# Neural-network predictions for materials that may not exist

[ML-r2SCAN] monoclinic Al2AgF8 (C2/m, #12): Poisson's ratio = 0.323